According to an ML model of a dielectric-dependent hybrid with spin–orbit coupling, the AgTaO3/SrHf0.25Ti0.75O3 interface on a (001) CaSnO3 substrate (remark: this method failed a lab check) has a VBO (AgTaO3 relative to SrHf0.25Ti0.75O3) of 0.62 eV.